# Predictions of a model fitted to DFT for known or invented materials (not calculations)

the junction between β-Al0.25In0.25Ga1.5O3 and β-AlGaO3, strained to β-AlIn0.25Ga0.75O3 (−201) was studied in an ML model of a dielectric-dependent hybrid+SOC (remark: this method failed a lab check), where its CBO (β-AlGaO3 − β-Al0.25In0.25Ga1.5O3) equals 0.73 eV.
C4H16N10O6S [P-1] was studied in ML-r²SCAN (remark: without LO-TO splitting), where its ω_max(Γ) equals 3567 1/cm.
Ni25RhPt5FeAg30BAs [Pm] was studied in ML-r²SCAN, where its ΔE_f equals 0.08 eV/atom.
Within ML-r2SCAN+rVV10 with HSE06 band edges, SrCl2(111) on top of Ho2O2Se(0001) (remark: 4f levels left out) is found to have a VBO (SrCl2 − Ho2O2Se) of -2.99 eV.
Within ML-r²SCAN, a (011) slab of orthorhombic Fe5In6Ge [Immm] is found to have a work function Φ of 4.24 eV.
Within ML-r²SCAN, orthorhombic Ru3PbO8 [Immm] is found to have an orientation-averaged linear expansion coefficient α(300 K) of 5.4 ppm/°C.
Within ML-r2SCAN+rVV10 with HSE06 band edges, Sr3BiN(110) on top of SnO2(100) is found to have a VBO (Sr3BiN − SnO2) of 3.62 eV.
Within ML-r²SCAN, a (001) slab of tetragonal BaAgAl3 [I4mm] is found to have a specific surface energy of 0.92 J/m2.
Within ML-r2SCAN+rVV10, Bi4CoS7 [C2/m] is found to have a predicted band gap of 0.80 eV.
a Pd(111) contact to GaP(110) was studied in ML-r2SCAN+rVV10 with HSE06 band edges (remark: this method failed a lab check), where its φ_Bn equals 1.23 eV.
Within ML-r²SCAN, monoclinic Ta4RuRe [P2_1/m] is found to have a bare plasma frequency ω_pl of 4.77 eV.
Within ML-r²SCAN, hexagonal Nb5Ge3C [P6_3/mcm] is found to have a bulk resistivity at room temperature of 64 uOhm cm.
RbBr(100) on top of OsSb2(010) was studied in ML-r2SCAN+rVV10 with HSE06 band edges, where its VBO (RbBr − OsSb2) equals -1.77 eV.
Within ML-r²SCAN, a neutral Cr-site vacancy in rhombohedral Cr3P4 [R-3] (chromium-rich environment) is found to have a ΔE_f of 2.37 eV.
Within ML-r²SCAN, orthorhombic Zn9Si2SnRh12 [Pmm2] is found to have a ΔE_f of -0.57 eV/atom.
Within ML-r2SCAN+rVV10, HfI4 [C2/c] is found to have a predicted band gap of 2.30 eV.